Formula  Space group  Case  Theory  Remark  Result
amorphous hafnium lanthanum niobium titanium oxide (La/(Hf+La+Nb+Ti) = 0.32, Nb/(Hf+La+Nb+Ti) = 0.21, Ti/(Hf+La+Nb+Ti) = 0.1)  -  -  ML-r²SCAN  a learned potential made the glass  DC dielectric constant 22.2
LaSc0.25Al0.75O3/KTaO3 interface on LaInO3(001)  -  -  an ML model of a dielectric-dependent hybrid + spin-orbit coupling  this method failed a lab check  valence band offset ΔEv (positive if lower in KTaO3) -0.03 eV
Ir2Zn3  P-3m1  -  ML-r²SCAN  -  intrinsic resistivity at 300 K 20.0 μΩ-cm
Sr6La6Mg4Pd4Au3  P1, #1  -  ML-r²SCAN  -  incompressibility 36.3 GPa
PbHf0.25Ge0.75O3/KTa0.25Sb0.75O3 on SrTiO3(001)  -  -  an ML model of a dielectric-dependent hybrid + spin-orbit coupling  this method failed a lab check  conduction band offset ΔEc (positive if lower in PbHf0.25Ge0.75O3) -0.90 eV
CaSe(100)/NaBr(100) interface  -  -  ML-r2SCAN+rVV10 with HSE06 band edges  -  valence band offset ΔEv (positive if lower in NaBr) 2.06 eV
BaZr4(PO4)6  R-3  (10-14) surface  ML-r²SCAN  -  E_surf 1.02 J m-2
Tl(0001) on MgO(001) (rock salt structure)  -  -  ML-r2SCAN+rVV10 with HSE06 band edges  -  φBn 3.42 eV